Machine-learning estimates, not calculations

{"formula": "A-type La2O3", "case": "Ti on the La site beside a C_La substitution", "xc": "ML-HSE06", "remark": "shallow levels aren't counted", "(+2/+1) level measured from the valence band maximum [eV]": 3.85}
{"formula": "Hf0.5Zr0.5O2 in hafnia's polar orthorhombic form, with Hf and Zr in alternate (001) planes", "case": "Zn substituting for Zr paired with interstitial Li at nearest-neighbour distance", "xc": "ML-HSE06", "remark": "shallow levels aren't counted", "0/-1 level, VBM-referenced [eV]": 0.98}
{"formula": "beta-Ga2O3", "case": "S on O's site next to interstitial O", "xc": "ML-estimated HSE06", "remark": "shallow levels aren't counted", "transition level above valence band (+5/+4) [eV]": 0.45}
{"formula": "4H-SiC", "case": "magnesium on the silicon site paired with platinum replacing a carbon atom", "xc": "ML-predicted HSE06", "remark": "shallow levels aren't counted", "location of ε(-1/-2) above the valence band edge [eV]": 2.63}
{"formula": "wurtzite GaN", "case": "Sn on Ga's site next to interstitial Li", "xc": "estimated HSE06", "remark": "shallow levels aren't counted", "(+2/0) level measured from the valence band maximum [eV]": 3.04}
{"formula": "α-quartz SiO2", "sg": "P3221", "case": "extra, interstitial lithium atom beside a fluorine interstitial", "xc": "ML-HSE06", "remark": "shallow levels aren't counted", "+1/0 ionization level above the VBM [eV]": 0.77}
{"formula": "cubic Sc2O3", "sg": "Ia-3", "case": "interstitial Cu next to interstitial vanadium (V, which isn't a vacancy)", "xc": "estimated DFT-HSE06", "remark": "shallow levels aren't counted", "trap level Et − Ev (+4/+5) [eV]": 1.6}
{"formula": "monoclinic HfO2", "case": "Mn_Hf-Sn_Hf complex", "xc": "ML-predicted HSE06", "remark": "shallow levels aren't counted", "-4/-5 charge-state transition energy above the VBM [eV]": 5.54}
{"formula": "α-Al2O3", "case": "Cd on Al's site next to Si on Al's site", "xc": "ML-predicted HSE06", "remark": "shallow levels aren't counted", "ε(-2/-4) − E_V [eV]": 8.07}
{"formula": "cubic InP", "sg": "F-43m", "case": "one Nb atom in place of a host In atom and the Ta_In substitutional defect side by side", "xc": "ML-estimated HSE06", "remark": "shallow levels aren't counted", "+2/+1 level, VBM-referenced [eV]": 0.93}
{"formula": "fluorite CeO2", "case": "Ni_i interstitial paired with a Ni interstitial", "xc": "ML-HSE06", "remark": "shallow levels aren't counted", "ε(+3/+2) − E_V [eV]": 1.9}
{"formula": "c-In2O3", "case": "Mo_In-Si_In complex", "xc": "ML-predicted HSE06", "remark": "shallow levels aren't counted", "thermodynamic charge transition level (+4/+3) from the valence band [eV]": 1.52}
{"formula": "baddeleyite (ZrO2)", "case": "Ag on Zr's site next to Nb on Zr's site", "xc": "ML-estimated HSE06", "remark": "shallow levels aren't counted", "ε(+2/+1) referenced to the valence band edge [eV]": 0.32}
{"formula": "diamond-cubic Ge", "sg": "Fd-3m", "case": "extra Fe atom between lattice sites directly beside a vacancy on the Ge sublattice", "xc": "ML-estimated HSE06", "remark": "shallow levels aren't counted", "ε(0/-1) referenced to the valence band edge [eV]": 0.19}
{"formula": "zinc-blende GaAs", "case": "nearest-neighbor pair of Re replacing a Ga atom and Cu in place of one Ga atom", "xc": "ML-predicted HSE06", "remark": "shallow levels aren't counted", "0/-1 charge-state transition energy above the VBM [eV]": 0.72}
{"formula": "silicon", "case": "K_i-Na_i complex", "xc": "ML-predicted HSE06", "remark": "shallow levels aren't counted", "+2/+1 level relative to the VBM [eV]": 1.12}